AcCuGeNpO6Se (No. 21) | ML-r2SCAN meta-GGA | electron effective mass 7 m_e
AlCa6O8 (No. 115) | ML-r2SCAN+rVV10 | formation energy -3.1 eV/atom
BaO-terminated BaSnO3 (001)–Pd (001) interface | ML-r2SCAN+rVV10 with HSE06 band edges | electron barrier 0.3 eV
Zn3Zr (No. 227) | ML-r2SCAN meta-GGA | shear modulus 49 GPa
β-AlGaO3/β-Al0.25In0.5Ga1.25O3 on β-Al0.75In0.25GaO3(−201) | an ML model of a dielectric-dependent hybrid with spin–orbit coupling (remark: this method failed a lab check) | electron barrier from the first layer into the second -0.8 eV
K6Sb3Tl2 (No. 40) | ML-HSE06 hybrid DFT | predicted band gap 0.1 eV
Ag4Ba7Zn (No. 8) | ML-r2SCAN meta-GGA | plasma frequency 1.8 eV
CoSi2 (110)–RuAl (110) interface | ML-r2SCAN+rVV10 (remark: this method failed a lab check) | work of separation 4.2 J/m²
CuCrO2 (01-12)/SrGeTeO6 (11-22) stack | ML-r2SCAN+rVV10 with HSE06 band edges | valence offset (film less substrate) 2.7 eV
Gd2Ge2Sb2Sc2Te11 (No. 9) | ML-r2SCAN+rVV10 | electron effective mass 0.8 m_e
Br3Ce3Cl12KLi2 (No. 12) | ML-r2SCAN+rVV10 (remark: without LO-TO splitting) | highest zone-center phonon 325 cm-1
BaSeO3 (P21/m), interstitial O | ML-HSE06 hybrid DFT (remark: further charges may be stable) | transition level above valence band (0/-1) 2.4 eV
AsO10Sb2V (No. 2) | ML-r2SCAN meta-GGA | electronic permittivity 4.3
O8Ta3Tl (No. 11) | ML-r2SCAN+rVV10 | shear modulus 38 GPa
BaLa2S5Zn (No. 140), Li atom occupying a Zn lattice site (Li(Zn)), in the growth limit that most favours this defect | ML-r2SCAN with HSE06 band edges (remark: further charges may be stable) | formation energy with Fermi level in mid gap -0.1 eV
PdSb2/InAs (001) interface | ML-r2SCAN meta-GGA | interface energy 0.8 J/m²
CrP (Pnma) | ML-r2SCAN+rVV10 | bulk modulus 111 GPa
IrV2O6 (P321) | ML-r2SCAN+D4 | formation energy -2.0 eV/atom
amorphous As48S52 | ML-r2SCAN meta-GGA (remark: a learned potential made the glass) | static dielectric constant 9
Al3Ba6F4InS10 (No. 26) | ML-HSE06 hybrid DFT | predicted band gap 3.6 eV
Cu6Rh2Sc3Zn (No. 194) | ML-r2SCAN meta-GGA | plasma frequency 3.4 eV
junction between GaSb0.9375As0.0625 and In0.4375Al0.4375Ga0.125P, coherently strained to (110)-oriented Zn0.5Mg0.5Se | ML-HSE06 with spin–orbit coupling (remark: this method failed a lab check) | electron barrier from the first layer into the second 0.1 eV
monolayer Bi2Se3 on Cu(110) | ML-r2SCAN+rVV10 with HSE06 band edges (remark: this method failed a lab check) | electron barrier -0.8 eV
Rb2Te (No. 62) | ML-HSEsol | electronic permittivity 3.7